Output of a DFT surrogate for real and hypothetical materials (not simulated directly).

Crystal  Space group  System  Method  Enthalpy of solution from the pure element [eV]
palladium  Fm-3m, No. 225  W at infinite dilution  ML-r2SCAN  -0.84